Estimates, from a fitted model

# ML-estimated bandgap [electron-volts]; ML-estimated thermal conductivity k [W/(cm K)]; ML-estimated isotropic shear modulus [GPa]; ML-estimated elastic modulus E [GPa]
Na2.3Li0.7AuS2: 2.64, 0.0116, 14.5, 37.0
RbSmSnTe4: 1.00, 0.0057, 9.9, 24.7
Te0.05ZnSe0.95: 2.54, 0.083, 28.5, 75
Na7Ga3CoO9: 2.83, 0.0281, 26.6, 68
Zn0.85Sr0.15O: 3.32, 0.0497, 37.1, 100
Ca3CI2 (Fddd): 2.03, 0.0173, 22.2, 55
CsCu0.5Pd0.5C2 (P42/mmc): 3.03, 0.0281, 11.6, 30.8
Ba2LaInSe5: 2.31, 0.0066, 21.7, 55
CoI3: 1.85, 0.0108, 8.1, 21.3
Ag2BiF5: 3.50, 0.00436, 13.3, 34.9
K2GeBi4Sb2Se11: 0.70, 0.00416, 14.4, 36.7
Zn0.91Mn0.09Te: 2.29, 0.0421, 21.4, 56
Zn0.3Cd0.7Te (F-43m, cubic): 1.70, 0.0282, 16.4, 44.2
Cs2Cd3I8: 3.29, 0.00327, 5.4, 14.3
Ba3Gd2(AsS4)4: 2.57, 0.0092, 15.4, 39.1
Sm3LiNb6Cu6O26: 2.18, 0.0187, 61, 157
Zn3Sb2S6: 2.08, 0.0122, 18.0, 46.0
Cs4Cu4Cl10O: 2.17, 0.0056, 7.0, 18.7
Sb5O7F: 3.28, 0.0145, 22.3, 53
Sn(GaS2)2: 2.46, 0.0134, 19.9, 48.6
K0.06Rb1.94MnO3 (C2/m, monoclinic): 1.57, 0.0140, 20.5, 54
C6H6Cl1.2F0.8CuN4: 2.84, 0.0220, 8.9, 22.3
K3Y0.9Ce0.1P2O8: 7.23, 0.0188, 30.4, 74
LaSmSe2O: 1.95, 0.0161, 35.1, 89
Zr0.9Sc0.1O1.9174: 5.33, 0.0343, 87, 227
ordered Na3In2.5Ga1.5P5: 1.64, 0.0233, 23.2, 59
Zn0.99Cd0.01P2: 2.08, 0.080, 39.7, 107
SrCsScSe3: 2.39, 0.0113, 19.9, 50
Sr3As4B2: 1.45, 0.0267, 22.9, 57
ZnGeP1.98Si0.02: 2.02, 0.265, 52, 130
Sr2NiO2 (Immm, orthorhombic): 1.10, 0.0227, 43.3, 113
AgAsHgSe3: 1.44, 0.00345, 13.0, 34.1